Estimates, from a fitted model

Table. ML-estimated bulk modulus [GPa].
LaC2S3F2: 27.4
Ge0.8Ti0.2N0.97O0.23: 94
AgAuO2: 80
Li2SrSn: 31.5
P2S3: 13.7
Pt2RhS: 202
FeP0.2Sb0.8 (Pnma): 111
K0.56Na0.44NO3: 21.9
Ta0.96Mn0.04: 208
SiAgAlO4: 83
FeBi3: 51
Nb2SnIr: 203
NdBaO3: 102
ordered Rb1.5Li0.5O: 27.8
NaH5O4 (R3m): 22.9
BiClSe: 30.0
Sb4H4BrNO6: 29.1
PbKF3: 33.3
CrCoAu: 163
Nb4GeO12: 149
CdC2N2O2: 36.8
Li8FeI2Cl8: 26.7
Ti4MnSb2: 105
Ir0.25Ru0.75: 324
EuOs4As12: 139
Nd2Ga4SiO11: 148
RbMgBr3 (P6_3/mmc): 17.0
H2NiSeO5: 54
TiGaMo2C2: 213
CeBeAlO4: 162
Er2Sn4CN6: 80
CaAl8Ge2C2: 94